Note: every value here is a machine-learned estimate of the named method's result; none was calculated or measured. Some random noise has been added.

Our ML-DFT-HSE06 estimate of the cluster binding energy (isolated neutral vacancy and dopants minus the neutral cluster) for a complex of one vacancy and two Te and one C on adjoining lattice sites in diamond-cubic Ge (Fd-3m) is 4.8 eV.
In ML-DFT-r2SCAN, the best-site segregation energy (interface minus semiconductor interior) associated with S at an interstitial site at the interface that SiGe3(001) forms with a-SiO2 (remark: an idealized interface; a learned potential made the glass) is -3.0 eV.
[ML-DFT-r2SCAN] The work of separation (relaxed separated slabs minus the joined interface, per unit area, with the impurity on its preferred side) for the Ru(0001)-on-baddeleyite-type HfO2(111) interface carrying 4.1 atoms of Ti per square nanometre (remark: not checked against measurements) is 1.1 J m-2.
When Zn incorporated on the B sublattice complexed with the B self-interstitial in h-BN is treated with ML-DFT-HSE06, the binding energy of the complex (neutral defects, positive = bound) is about 7.44 eV.
